Estimates for ideal, clean interfaces

Fe(110)/MgB-terminated MgB2(10−14) interface
functional: ML-estimated r2SCAN+rVV10
remark: this method has passed no lab check, and failed one on pairs that react
work of separation: 3.4 J/m²

Pm-3m ScRh3(100)/Pmmn Ag3Sn(100) stack
functional: ML-estimated r2SCAN+rVV10
work of separation: 3.4 J/m²

I4/m Nb21S8(110)/Fm-3m Al(111) stack
functional: ML-estimated r2SCAN+rVV10
work of separation: 3.7 J/m²

Cmcm CsCuO(100)/P4/mmm K2PdCl4(001) stack
functional: ML-estimated r2SCAN+rVV10
work of separation: 0.5 J/m²

Pm-3m ScPt(111)/Pnma Bi2S3(100) stack
functional: ML-estimated r2SCAN+rVV10
remark: this method failed a lab check: work of separation
work of separation: 2 J/m²

Fd-3m LaNi2(110)/P2/c ScTaO4(110) stack
functional: ML-estimated r2SCAN+rVV10
remark: this method failed a lab check: work of separation
work of separation: 1.8 J/m²

Fm-3m Au(110)/Cmcm TaB(001) stack
functional: ML-estimated r2SCAN+rVV10
work of separation: 3.3 J/m²

TiAl(101)/C49-structured TiSi2(111) interface
functional: ML-estimated r2SCAN+rVV10
remark: this method has passed no lab check, and failed one on pairs that react
work of separation: 3.2 J/m²

P21/c Sr2B2O5(101) on R-3c Ga2O3(01-12)
functional: ML-estimated r2SCAN+rVV10
work of separation: 1.1 J/m²

Pm-3m ZrRu(110)/R-3m Ti5Al2C3(0001) stack
functional: ML-estimated r2SCAN+rVV10
work of separation: 4.4 J/m²

Fm-3m Ir2P(110)/P2_1/c Sr2B2O5(001) stack
functional: ML-estimated r2SCAN+rVV10
remark: this method failed a lab check: work of separation
work of separation: 1.1 J/m²

Fm-3m Au(111)/R-3m B13C2(0001) stack
functional: ML-estimated r2SCAN+rVV10
work of separation: 2.6 J/m²

Fd-3m LaRu2(110)/P-6m2 MoP(0001) stack
functional: ML-estimated r2SCAN+rVV10
work of separation: 4.5 J/m²

P4_2/mnm IrO2(100)/P4_2/mnm MgF2(100) stack
functional: ML-estimated r2SCAN+rVV10
remark: this method failed a lab check: work of separation
work of separation: 2.7 J/m²

I4/mmm Tb2O2Te(101)/I-42d CaGeN2(110) stack
functional: ML-estimated r2SCAN+rVV10
work of separation: 1.4 J/m²

P2/c InTaO4(010) on R-3m BaNiF6(10-10)
functional: ML-estimated r2SCAN+rVV10
work of separation: 0.6 J/m²

P2_1/m ZrTe3(001)/Pa-3 MgTe2(110) stack
functional: ML-estimated r2SCAN+rVV10
remark: this method failed a lab check: work of separation
work of separation: 0.3 J/m²

R-3m HgIn(01-12)/Im-3m Ta(110) stack
functional: ML-estimated r2SCAN+rVV10
work of separation: 2.6 J/m²

Pm-3m ScAl3(110)/Fd-3m HfMo2(100) stack
functional: ML-estimated r2SCAN+rVV10
work of separation: 3.7 J/m²

P63/mmc Zn(0001) on Cmcm TiSi2(021)
functional: ML-estimated r2SCAN+rVV10
work of separation: 1.6 J/m²

Pmmn Cu3Al(100) on R-3m B6O(10-11)
functional: ML-estimated r2SCAN+rVV10
remark: this method failed a lab check: work of separation
work of separation: 3.1 J/m²

Pm-3m FeCo(110)/Pm-3m BaNbO3(110) stack
functional: ML-estimated r2SCAN+rVV10
work of separation: 2.2 J/m²

Pm-3m NdB6(111) on Pm-3m CsCl(110)
functional: ML-estimated r2SCAN+rVV10
remark: this method failed a lab check: work of separation
work of separation: 0.4 J/m²

Ir(111)/C54-structured TiSi2(111) interface
functional: ML-estimated r2SCAN+rVV10
remark: this method has passed no lab check, and failed one on pairs that react
work of separation: 4.2 J/m²

Cmcm LaRh(001)/Pm-3m YPt3(110) stack
functional: ML-estimated r2SCAN+rVV10
work of separation: 4 J/m²

P-62m Pt2Ge(10-11)/P2_13 PtAl(100) stack
functional: ML-estimated r2SCAN+rVV10
work of separation: 2.8 J/m²

P-31c Ti3O(0001) on P42/mnm CrO2(101)
functional: ML-estimated r2SCAN+rVV10
work of separation: 5.5 J/m²

Fm-3m NiSi2(110) on I4/mcm Ir3Si(101)
functional: ML-estimated r2SCAN+rVV10
work of separation: 3.9 J/m²

Rh(001) on TaSi2(10−11) (C40 structure)
functional: ML-estimated r2SCAN+rVV10
remark: this method has passed no lab check, and failed one on pairs that react
work of separation: 5.1 J/m²

I4/mcm Ta2Ni(101)/I4/mcm W5Si3(100) stack
functional: ML-estimated r2SCAN+rVV10
work of separation: 4.4 J/m²

P6_3/mmc Ti3SiC2(0001)/I4/mmm OsAl2(001) stack
functional: ML-estimated r2SCAN+rVV10
remark: this method failed a lab check: work of separation
work of separation: 3.7 J/m²

F-43m CuCl(100)/Fm-3m MgS(100) stack
functional: ML-estimated r2SCAN+rVV10
work of separation: 0.7 J/m²